Task: estimate the ML-DFT (r2SCAN) result for a neutral Ga vacancy in Al9Ga3Sb8As4 in P-1 (Ga-rich).
Answer: formation enthalpy 2.5 eV

Q: What does ML-hybrid DFT (HSE06) give for Zn2InAl3Se8 in C2, no. 5?
A: The predicted E_gap is 2.6 eV.

Q: What does an ML model of the study of a defect (r2SCAN, against HSE06's band edges) give for a manganese dopant on an indium site in Sr3In7Ga2P11 in P-4, no. 81 (remark: further charges may be stable)?
A: The defect formation energy at mid-gap under the most favorable growth conditions is 0.5 eV.

Q: What does ML-DFT (r2SCAN) give for the (01-12) surface of Ti2P5Ce4N3 in R-3m?
A: The work function φ is 4.1 eV.

Task: estimate the ML-DFT (r2SCAN) result for Sc3Hf3Pb4 in I-43d, no. 220.
Answer: bulk modulus B 86 GPa

Task: estimate the ML-DFT (r2SCAN) result for V3Rh in contact with aluminum arsenide (001).
Answer: interfacial energy 1.1 J m-2

Task: estimate the ML-r2SCAN+rVV10 result for TiAl(101) on Ti-ended Ti2GaC(0001) (211 MAX structure) (remark: this method failed a lab check).
Answer: work of interfacial separation per unit area 4.2 J m-2

Task: estimate the ML-DFT (r2SCAN) result for Bi31NiO32Se16 in P4mm, no. 99 (remark: without LO-TO splitting).
Answer: highest phonon wavenumber at q = 0 (without LO–TO splitting) 554 cm-1

Q: What does ML-HSE06 + SOC give for In0.25Ga0.75As0.75Sb0.25/MgSe0.9375Te0.0625 on GaSb(001) (remark: this method failed a lab check)?
A: The valence band lineup (In0.25Ga0.75As0.75Sb0.25 measured from MgSe0.9375Te0.0625) is 1.8 eV.

Task: estimate the ML-r2SCAN+rVV10 with HSE06 band edges result for the rhombohedral germanium telluride (11-20)/scandium aluminate (001) interface.
Answer: valence band lineup (GeTe measured from ScAlO3) 3.8 eV

Q: What does ML-r2SCAN+rVV10 give for copper(001) in contact with rock salt-type vanadium nitride (001) (remark: this method failed a lab check)?
A: The work of interfacial separation per unit area is 1.9 J m-2.

Task: estimate the ML-r2SCAN0 result for CH2O2F2·HF in P-1, no. 2 (remark: without LO-TO splitting).
Answer: highest phonon wavenumber at q = 0 (without LO–TO splitting) 3364 cm-1